Approximate values from a learned model for known or invented materials:

We ran ML-r²SCAN+rVV10 with HSE06 band edges on Si(100) (Fd-3m) contacted by RhTe(10-11) (P6$_3$/mmc) (remark: this method failed a lab check) and found that its electron barrier is 0.6 eV.

When GdTaO$_4$(001) (P2/c) contacted by ZrGe$_2$(010) (Cmcm) is calculated with ML-r²SCAN+rVV10 with HSE06 band edges (remark: this method failed a lab check; 4f levels left out), the electron barrier is 1.1 eV.

When P63/mmc Zr(10-11) on R-3m RbNdS2(0001) is calculated with ML-r²SCAN+rVV10 with HSE06 band edges (remark: this method failed a lab check; 4f levels left out), the electron barrier is 2.8 eV.

When Cd$_2$GeAs$_4$(001) (Pnma) contacted by Pd$_{13}$Te$_3$(110) (Fd-3m), coincidence cell 3 is calculated with ML-r²SCAN+rVV10 with HSE06 band edges (remark: this method failed a lab check), the electron barrier is 0.6 eV.